Surrogate-model predictions for real and hypothetical materials (not simulated directly).

| crystal | space group | theory | birefringence at 589 nm |
|---|---|---|---|
| monoclinic GeH$_{2}$I$_{2}$ | C2/m | ML-r2SCAN shifted to the HSE06 gap + SOC | 0.38 |
| triclinic Ag$_{32}$O$_{16}$N$_{15}$HS$_{8}$ | P1 | ML-r2SCAN shifted to the HSE06 gap | 0.171 |
| CsNaIn2H8 | R-3 | ML-r2SCAN shifted to the HSE06 gap | 0.0074 |
| MgIn2Te2S2 | P1 | ML-r2SCAN+rVV10 shifted to the HSE06 gap | 0.201 |
| C15H12Si4O4 | P-1 | ML-r2SCAN+rVV10 shifted to the HSE06 gap | 0.31 |
| monoclinic SiAs$_{4}$Ru$_{2}$O$_{16}$ | C2/c | ML-r2SCAN shifted to the HSE06 gap | 0.181 |
| C28H26F4NiO10 | P-1 | ML-r2SCAN+rVV10 shifted to the HSE06 gap | 0.35 |
| Na3V(BO3)(PO4) | P21/m | ML-r2SCAN+U shifted to the HSE06 gap | 0.089 |